Estimates from a network trained on simulations (not simulated directly):

Bi1 Hf4 Nb1 [P1̄, #2]
functional: ML-r²SCAN
bare plasma frequency ωpl: 2.38 eV

FeLi2 [Immm]
functional: ML-r²SCAN
bare plasma frequency ωpl: 4.47 eV

Ti3GaB4 [Pmmm]
functional: ML-r²SCAN
bare plasma frequency ωpl: 3.29 eV

Al1 Cu2 Ta1 [P3m1, #156]
functional: ML-r²SCAN
bare plasma frequency ωpl: 3.08 eV